Neural-network predictions (not simulated directly).

Within ML-HSE06 + spin-orbit coupling, the CdS/MgS heterojunction grown on GaAs₀.₅Sb₀.₅(001) is found to have a predicted second layer's gap of 4.19 eV. Within ML-HSE06 + spin-orbit coupling, the InGaP (In fraction 0.625)/Al₀.₉₃₇₅Ga₀.₀₆₂₅As₀.₉₃₇₅Sb₀.₀₆₂₅ heterojunction grown on GaAs(110) is found to have a predicted second layer's gap of 1.72 eV.